ML-r2SCAN+rVV10 with HSE06 band edges gives single-layer ZrSe2/Re (10-10) (remark: this method failed a lab check) a Schottky barrier Φn of 0.43 eV. ML-r2SCAN+rVV10 with HSE06 band edges predicts that single-layer ZrNCl/IrTe2 (remark: this method failed a lab check) has a Schottky barrier Φn of 0.45 eV.